| compound | space group | method | result |
|---|---|---|---|
| orthorhombic BaPdV2 | Pmmn | ML-DFT (r2SCAN) | net magnetic moment 0.00 μB per atom |
| trigonal In7Sr2 | P-3m1 | ML-DFT (r2SCAN) | interband ε2 (3 eV) 11 |
| monoclinic SnRh2Sr2 | C2/c | ML-DFT (r2SCAN) | interband ε2 (3 eV) 10 |
| PtAu2Zn | P4/mmm | ML-DFT (r2SCAN) | interband ε2 (0.5 eV) 31 |
| tetragonal SnSr4P4 | P4_2/nmc | ML-r2SCAN+rVV10 | predicted least direct gap 0.8 eV |
| rhombohedral Mg2Ba3Br10 | R-3m | ML-r2SCAN+rVV10 shifted to the HSE06 gap | direct absorption at 589 nm 0 per μm |
| Y8CoAl7W8O48 | P1 | ML-r2SCAN+rVV10 and r2SCAN | largest longitudinal e 0.4 C/m² |
| hexagonal SnNiInBa6 | P-62m | ML-DFT (r2SCAN) | reflectance (650 nm) 48 % |